Estimates, from a fitted model

# ML-estimated Debye temperature [K]; ML-estimated enthalpy of formation from the elements [eV atom⁻¹]; ML-estimated polycrystalline bulk modulus [GPa]; ML-estimated modulus of rigidity [gigapascals]
Ge₀.₈Pb₀.₂ | 248 0.07 62 32.2
GaPd₂RhScSi₁₀ | 456 -0.40 130 63
Er₆Ta₂₃ | 196 0.01 139 46.5
Mo₀.₈V₀.₂ | 445 -0.09 243 114
As₁₂Er₅Si₁₆Ti₃ | 405 -0.58 97 65
AsHg | 148 0.02 39.8 18.6
AlBNb (P6̄2m) | 638 -0.61 196 138
AsEu₃P₂ | 240 -1.37 54 32.2